The numbers that follow are not calculations or measurements: all are machine-learned estimates of what the specified method would give. Some random noise has been added.

According to ML-r2SCAN+rVV10, the work of adhesion (energy per area to part the interface into relaxed surfaces, leaving the impurity where the energy is lower) for the RuAl(110)/HfO₂(210) (polar orthorhombic hafnia type) interface after the addition of nitrogen at an areal density of 4.4 nm^-2 (remark: this method failed a lab check: a work of adhesion's change between two substrates) equals about 1.6 J/m2.
System: Bi(0001) on ruthenium diboride-type RuB₂(110) with 3.8 atoms of silicon per square nanometre between them (remark: this method has passed no lab check, and failed one on pairs that react); functional: ML-r2SCAN+rVV10; interfacial work of separation (both surfaces relaxed, impurity retained by the one that binds it more strongly): 1.0 J/m2.
Result for Tl(0001) on C40-type TaSi₂(101̄1) with 13.5 chromium atoms per square nanometre where the two meet (remark: not checked against measurements), ML-r2SCAN level, interfacial work of separation (both surfaces relaxed, impurity retained by the one that binds it more strongly): 1.5 J/m2.
Estimated interfacial work of separation for a layer of Os(0001) on a substrate of caesium chloride-type RuSi(110) with 6.0 boron atoms per square nanometre sandwiched between them (remark: this method has passed no lab check, and failed one on pairs that react) (ML-r2SCAN+rVV10): 4.3 J/m2.
Note that the ML-r2SCAN+rVV10 film-substrate work of separation (including relaxation, with the impurity remaining on the surface where it is more stable) for an interface holding 1/4 ML of zirconium between Mg(0001) and B-terminated aluminium diboride-type ScB₂(112̄1) (remark: this method has passed no lab check, and failed one on pairs that react) is 1.95 J/m2.
If you need the relaxed separation work (lower of the values for leaving the impurity on the film or on the substrate) for Au(111) on SiC(110) (zinc blende type) with boron impurities at 8.5e14 cm⁻² between them (remark: not checked against measurements), ML-r2SCAN gives 2.77 J/m2.
For Ni(111) in contact with ZrO₂(001) (tetragonal zirconia type) across an interface containing 14.2 atoms of oxygen per square nanometre (remark: this method failed a lab check: a work of adhesion's change between two substrates), we find the ML-r2SCAN+rVV10 relaxed work of separation (impurity left on the energetically preferred surface) to be about 0.8 J/m2.
The ML-r2SCAN+rVV10 prediction for the work of separation (relaxed separated slabs minus the joined interface, per unit area, with the impurity on its preferred side) of Au(111) on rutile-type RuO₂(110) with an amount of fluorine equivalent to 0.40 ML where the two meet (remark: this method has passed no lab check, and failed one on pairs that react) is 1.3 J/m2.
For reference, the ML-r2SCAN separation energy per unit area (after relaxation, impurity kept on the side that minimizes the energy) for a layer of Sb(0001) on a substrate of MnP-type NiSi(111) with 1.14 ML of hydrogen sandwiched between them (remark: not checked against measurements) is 0.6 J/m2.
At the ML-r2SCAN level, the relaxed adhesion energy (work per area to split the interface, minimized over which surface keeps the impurity) for an overlayer of Re(0001) on tungsten carbide-type MoC(101̄0) with 4.9e14 carbon atoms per square centimetre at the buried interface (remark: not checked against measurements) is 3.9 J/m2.
The ML-r2SCAN value of the relaxed work of adhesion for the Sn(100)/Hf-terminated orthorhombic perovskite-type SrHfO₃(101) interface with oxygen at 1/2 monolayer coverage (remark: not checked against measurements) is 1.13 J/m2.
Property: relaxed work of separation (impurity left on the energetically preferred surface); system: Cr(110) bonded to rock salt-type KCl(110) with an amount of manganese equivalent to 1/3 ML in between (remark: not checked against measurements); ML-r2SCAN value: about 0.63 J/m2.
